AlAs0.75Sb0.25/GaSb on In0.625Al0.375P(110) / ML-HSE06 + SOC (remark: this method failed a lab check) / hole barrier from the first layer into the second: -1.26 eV
Sc-Ti-Re compound ScTiRe (space group Cmcm, #63), (0 1 0)-oriented surface / ML-DFT-r2SCAN / surface energy: 1.49 J/m²
Na2LiMg2Ni4Cl14F (space group P3m1, #156) / ML-DFT-HSE06 / estimated band gap: 4.25 eV
NiB(010) [Cmcm] with a Sc5Si3(0001) [P6_3/mcm] overlayer / ML-r²SCAN+rVV10 (remark: this method failed a lab check) / work of separation: 3.06 J/m²
Si3Te2 (space group I4/mmm) / ML-r²SCAN+rVV10 / shear modulus: 30.6 GPa
Au2MgRe2Cl12 (gold magnesium rhenium chloride) (space group P2, #3) / ML-r²SCAN+rVV10 / shear modulus: 7.0 GPa
Ba-Mn compound Ba3Mn11 (space group Cmmm, #65) / ML-DFT-r2SCAN / plasma frequency: 1.64 eV
amorphous Sn69Si23Ga8 oxide / ML-DFT-r2SCAN (remark: a learned potential made the glass) / static dielectric constant: 11.7
SrBeCoB4C2 (space group P2/m, #10) / ML-DFT-r2SCAN (remark: without LO-TO splitting) / highest zone-center phonon: 1393 cm⁻¹
Cu2HgGeS4(001) [I-42m]/Si(110) [Fd-3m] junction / ML-r²SCAN+rVV10 with HSE06 band edges / valence offset (film less substrate): -0.01 eV
NiTe2 contact to ML PtSe2 / ML-r²SCAN+rVV10 / unrelaxed work of separation: 0.32 J/m²
fcc Ge, palladium dissolved at low concentration / ML-DFT-r2SCAN / heat of solution from its element: -0.10 eV
CrVReO6 (chromium vanadium rhenium oxide) (space group P-42_1m, #113) / ML-r²SCAN+U / bulk modulus: 244 GPa
GaAs0.3125Sb0.6875/In0.5Al0.5P heterojunction on a (001) GaAs substrate / ML-HSE06 + SOC (remark: this method failed a lab check) / hole barrier from the first layer into the second: 1.62 eV
Sc-Ta-Co-Ru compound Sc3Ta3Co2Ru4 (space group P3m1, #156), (0001)-oriented surface / ML-DFT-r2SCAN / work function: 3.25 eV
Hf3Ge4 (hafnium germanide) (space group I4_1/a, #88) / ML-DFT-r2SCAN / plasma frequency: 3.07 eV